Estimates, from a fitted model

For each compound: ML-estimated elastic constant C11 [GPa]; ML-estimated polycrystalline shear modulus [GPa]
Nb₀.₅₁Ta₀.₄₉: 256 53
TiGeO4: 350 97
Ho₂Pd₁.₇₀₈₈Au₀.₀₇₁₂In: 133 36.0
Br₆Rb₂Se: 22.1 7.7
Ba3CoV2O9: 146 41.8
DySbO₄: 288 70
FCu: 76 14.3
K₄Pd₃S₅: 54 13.9